# Properties predicted by machine learning for real and hypothetical materials (not first-principles results)

ML-HSE06 gives N incorporated on the Te sublattice (N_Te) in orthorhombic Hg2BeTe3 (space group No. 36) (remark: further charges may be stable) a transition level above valence band (0/-1) of 0.0 eV. ML-DD-RSH-CAM gives B incorporated on the P sublattice (B_P) in rhombohedral CdIn4P4Se (space group No. 160) (remark: further charges may be stable) a transition level above valence band (0/-1) of 0.2 eV.